Surrogate-model predictions

Compound & Functional & Remark & Work of separation [J/m²] \\
\hline
film of CuPd(110) on vanadium monoboride (111) (CrB type) & ML-r2SCAN+rVV10 & this method has passed no lab check, and failed one on pairs that react & 4.07 \\
Fm3̄m aluminum(110)/P4mm barium titanate (100) interface & ML-r2SCAN+rVV10 & this method failed a lab check: work of separation & 1.47 \\
P6/mmm SrPd₅(112̄1)/R3̄m bismuth(0001) interface & ML-r2SCAN+rVV10 & - & 1.67 \\
Pm3̄m MgAu(111)/Im3̄m molybdenum(110) interface & ML-r2SCAN+rVV10 & - & 2.97 \\
Fm-3m ScB12(110) on Fm-3m Au(110) & ML-r2SCAN+rVV10 & - & 3.25 \\
P21/m TaS3(10-2) on P-3m1 La2O3(0001) & ML-r2SCAN+rVV10 & this method failed a lab check: work of separation & 0.48 \\
Cmmm Ta5B6(010) on P42/mnm SnO2(100) & ML-r2SCAN+rVV10 & this method failed a lab check: work of separation & 2.32 \\
P6₃/mmc Ti₂AlN(0001)/P4/nmm praseodymium oxyiodide (001) interface & ML-r2SCAN+rVV10 & this method failed a lab check: work of separation & 0.72 \\
R3m nickel(II) sulfide (022̄1)/Fm3̄m rubidium hexachloroplatinate (110) interface & ML-r2SCAN+rVV10 & this method failed a lab check: work of separation & 0.34 \\
I4/mmm indium(101)/Pnma TlAgTe(001) interface & ML-r2SCAN+rVV10 & this method failed a lab check: work of separation & 0.79 \\
CoAl(110) on TiO2-ended BaTiO3(001) (cubic perovskite structure) & ML-r2SCAN+rVV10 & this method failed a lab check: a work of adhesion's change between two substrates & 1.84 \\
Fd3̄m SrPd₂(110)/Fd3̄m germanium(110) interface & ML-r2SCAN+rVV10 & this method failed a lab check: work of separation & 2.46 \\
P-3m1 Ni2In3(01-11) on Pm-3m FeRh(100) & ML-r2SCAN+rVV10 & - & 3.58 \\
Pm3̄n trimolybdenum silicide (100)/Pm3̄m HoMg(110) interface & ML-r2SCAN+rVV10 & - & 3.06 \\
C2/m CuAl(001)/Pnma chrome carbide (001) interface & ML-r2SCAN+rVV10 & - & 3.95 \\
Fm3̄m Co₂MnGe(100)/P4₂/mnm zinc antimonate (100) interface & ML-r2SCAN+rVV10 & this method failed a lab check: work of separation & 2.87 \\